Estimates from a network trained on simulations for real and hypothetical materials (not first-principles results):

We ran ML-r2SCAN on amorphous strontium-tantalum-magnesium (60 at.% Sr, 29 at.% Ta and 11 at.% Mg) (remark: a learned potential made the glass; the modulus is about 15% above a fully relaxed glass's) and found that its Young modulus is 21.9 GPa.
When C$_{23}$H$_{38}$N$_{2}$O (C2) is calculated with ML-r²SCAN+rVV10, the formation energy per atom is -0.14 eV atom⁻¹.
We ran ML-r²SCAN on a learned potential's paths on Ga vacancy diffusion in elemental gallium (P6$_{3}$/mmc) (path: the easiest) and found that its migration barrier is 0.16 eV.
We ran ML-r²SCAN with HSE06 band edges on C$_{\mathrm{P}}$ in SrP$_{8}$ (P$\bar{1}$) (remark: further charges may be stable) and found that its E(0/−1) - E$_{VBM}$ is 0.44 eV.
We ran ML-r²SCAN+rVV10 with HSE06 band edges on Zn$_{\mathrm{In}}$ in Ag$_{2}$InAlSe$_{4}$ (I$\bar{4}$) (in the growth that favours it most) (remark: further charges may be stable) and found that its formation energy for E$_{F}$ in the middle of the band gap is 0.29 eV.
We ran ML-r²SCAN+rVV10 on 2L-Pt$_{2}$TlS$_{3}$ (remark: this method failed a lab check) and found that its work of separation is 0.486 J/m².
We ran ML-r²SCAN with HSE06 band edges on Pt5Ga3 on AlGaN2(0001) (remark: this method failed a lab check) and found that its electron barrier height is 2.06 eV.
When SrVF$_{5}$ (C2/c) is calculated with ML-r²SCAN+U and HSE06, the static dielectric constant ε$_{0}$ is 6.01.
We ran ML-r2SCAN on Nb$_{4}$N$_{5}$ in contact with GaN(000$\bar{1}$) and found that its interfacial energy is 1.01 J/m².
When Al(111) (Fm$\bar{3}$m)/ScGaAs$_{2}$(001) (P$\bar{4}$m2) [zincblende (100)] is calculated with ML-r²SCAN+rVV10 with HSE06 band edges (remark: this method failed a lab check), the electron barrier height is 0.71 eV.
We ran ML-r²SCAN with HSE06 band edges on PtTe in contact with 6H-SiC(0001) (remark: this method failed a lab check) and found that its electron barrier height is 0.96 eV.
We ran ML-r2SCAN on amorphous As oxynitride with 36% N (remark: a learned potential made the glass) and found that its estimated bandgap with tail states is 2.33 eV.